Source of all values: a machine-learned model estimating the named method's output, not calculations or measurements. Some random noise has been added.

Within ML-HSE06, the total vacancy-dopant binding energy for a vacancy with two Al and one Zn on neighbouring lattice sites in Si (remark: all defects neutral) comes to 4.4 eV.
When Ir on Ge(001) with a single Al interstitial at the interface (remark: an idealized interface) is treated with ML-r2SCAN, the solute segregation energy (energy with the dopant at its preferred interface site less that with it in the semiconductor) is -3.45 eV.
The ML-HSE06 data give the pairing energy (isolated neutral defects minus neutral pair, positive if bound) for SiGe with an interstitial Fe atom sitting right next to Pt at a site normally held by Ge as 1.2 eV.
When the Na_i defect at the ScCo/SiGe(001) interface (remark: an idealized interface) is treated with ML-r2SCAN, the interfacial dopant segregation energy is -1.61 eV.
The ML-HSE06 neutral complex binding energy for the Mn_i defect and substitutional Cd on the Ge site on neighbouring sites in Ge is 1.61 eV.
Estimated pairing energy (isolated neutral defects minus neutral pair, positive if bound) for interstitial Cl immediately neighbouring the Ru interstitial in zircon, ZrSiO4 (ML-HSE06): about 4.5 eV.
The ML-HSE06 value of the neutral-pair binding energy for S on the O sublattice immediately neighbouring an extra Cl atom between lattice sites in SnO (P4/nmm) is about 0.25 eV.
The predicted relaxed work of adhesion for Pd(001) bonded to tetragonal zirconia-type ZrO2(101) with 14.3 atoms of C per square nanometre in between (remark: not checked against measurements), using ML-r2SCAN, is 0.4 J/m2.
For an interstitial Ti atom directly beside an interstitial W atom in hexagonal La2O3, the neutral binding energy (referenced to the two isolated neutral defects, positive if pairing is favoured) expected from ML-HSE06 is 1.2 eV.
Note on Zr-ended CaZrO3(010) (orthorhombic perovskite structure) coated with Ru(0001), with 12.5 atoms of C per square nanometre at the boundary (remark: not checked against measurements): relaxed work of separation (impurity left on the energetically preferred surface) with ML-r2SCAN is about 1.27 J/m2.
Note on the ScGa/SiGe(001) heterointerface hosting a single Zn interstitial (remark: an idealized interface): bulk-to-interface transfer energy (dopant energy at the best interface site minus that in the semiconductor) with ML-r2SCAN is about -1.2 eV.
ML-HSE06 puts the pair binding strength (energy by which the neutral pair lies below its separate neutral constituents) for Nb occupying one Si site as a nearest neighbour of substitutional vanadium on the Ge site in SiGe, ordered as zinc blende (the real alloy is random) at 1.5 eV.
Density functional theory with ML-HSE06 puts the binding energy of the added interstitial for a single Ni interstitial added to the vacancy-dopant cluster Mg3V in germanium (remark: all defects neutral) at 1.3 eV.
